Estimated by a model fitted to DFT

estimated r2SCAN+rVV10 predicts that TiS$_2$(0001) (P$\bar{3}$m1)/SrF$_2$(111) (Fm$\bar{3}$m) has an interfacial work of separation of 0.28 J/m^2.
estimated r2SCAN+rVV10 predicts that TiW(110) (Fd$\bar{3}$m) [bcc (110)]/CuInSe$_2$(101) (I$\bar{4}$2d) (remark: this method failed a lab check: work of separation) has an interfacial work of separation of 2.66 J/m^2.
estimated r2SCAN+rVV10 predicts that Nb$_3$Au(100) (Pm$\bar{3}$n)/WC(10$\bar{1}$0) (P$\bar{6}$m2) has an interfacial work of separation of 4.4 J/m^2.
estimated r2SCAN+rVV10 predicts that P63/mmc CrSb(10-10) on Fm-3m Li2Te(110) (remark: this method failed a lab check: work of separation) has an interfacial work of separation of 0.4 J/m^2.
estimated r2SCAN+rVV10 gives Ta(111) (Im$\bar{3}$m)/KTbS$_2$(0001) (R$\bar{3}$m) (remark: this method failed a lab check: work of separation) an interfacial work of separation of 0.44 J/m^2.
estimated r2SCAN+rVV10 gives Ce(001) bonded to MnP-structured IrSi(011) (remark: this method has passed no lab check, and failed one on pairs that react) an interfacial work of separation of 3.73 J/m^2.
estimated r2SCAN+rVV10 predicts that SnSe(010) (Cmcm)/Cu$_2$ZnGeSe$_4$(001) (I$\bar{4}$2m) has an interfacial work of separation of 0.49 J/m^2.
estimated r2SCAN+rVV10 gives TiW(111) (Fd$\bar{3}$m) [bcc (111)]/Rh$_2$P(111) (Fm$\bar{3}$m) an interfacial work of separation of 5.19 J/m^2.